formula; space group; system; functional; remark; result
SrRh4Sc2; I4/mcm; (001) surface; ML-RPBE; -; adsorption energy of atomic hydrogen at the GGA-RPBE level -0.6 eV
tau-Sc₂Ni₂₁B₆; -; -; ML-r²SCAN; without LO-TO splitting; ω_max(Γ) 560 1/cm
In₀.₅Al₀.₀₆₂₅Ga₀.₄₃₇₅As/Hg₀.₅Cd₀.₅S heterostructure, pseudomorphic on InAs(001); -; -; ML-HSE06 + spin-orbit coupling; this method failed a lab check; VBM of In₀.₅Al₀.₀₆₂₅Ga₀.₄₃₇₅As relative to Hg₀.₅Cd₀.₅S 0.8 eV
MgGe2VO6; P21/c; -; ML-r²SCAN+U; -; electron effective mass m* 0.4 m_0
CsTiGeSbO₆; #15; for T = 300 K; ML-r²SCAN; -; lattice contribution to thermal conductivity in the isotopically pure limit 1.7 W/m-K
AlInHg₄As₁₀; #119; -; ML-r²SCAN+rVV10; -; bulk modulus B0 49 GPa
Ru₃Nb gate on a-Al₂O₃; -; -; ML-r²SCAN; a learned potential made the glass; unrelaxed Wad 2.0 J/m2
NaCl(110)/Au(111) interface; -; -; ML-r²SCAN+rVV10 with HSE06 band edges; -; n-type Schottky barrier 3.6 eV